Surrogate-model predictions

- AlAs (110) with a Mg₂Si (111) overlayer: ML-estimated r²SCAN+rVV10 work of interfacial separation 0.77 J/m^2
- ScAl₃ (100) with a TmMg (100) overlayer: ML-estimated r²SCAN+rVV10 work of interfacial separation 2.52 J/m^2